formula	space group	method	maximum phonon frequency [cm-1]
NaCu$_2$O$_2$	Imma	ML-r2SCAN	631
Pr$_2$Ag$_2$PoTe$_3$	Fd$\bar{3}$m	ML-r2SCAN+rVV10	154
Sr$_3$Pt$_4$Zn$_4$	I$\bar{4}$3m	ML-r2SCAN	230
CsCu$_2$NbO$_4$	I4/mcm	ML-r2SCAN	913